According to ML-r²SCAN, HfZrGeSb in P-6m2 has an incompressibility of 112 GPa.

According to ML-r²SCAN, In2Ga9Sn in P4/mmm has a bulk resistivity at room temperature of 13.9 μΩ·cm.